Output of a DFT surrogate for real and hypothetical materials (not calculations).

a-Ge₀.₅₁Se₀.₂₇Te₀.₂₂
functional: ML-DFT-r2SCAN
remark: a learned potential made the glass
static dielectric constant: 26.1